Estimated by a model fitted to DFT

SiSe₂(110)/CdCN₂(011̄2); estimated r²SCAN+rVV10; W_sep 0.26 J/m2
interface between AgMg(110) and W-terminated WC(0001); estimated r²SCAN+rVV10 (remark: this method has passed no lab check, and failed one on pairs that react); W_sep 3.14 J/m2
Im-3m Fe(110) on P-6m2 ZrTe(11-20); estimated r²SCAN+rVV10; W_sep 2.52 J/m2
TiAl₃(101)/ThN(100); estimated r²SCAN+rVV10; W_sep 2.33 J/m2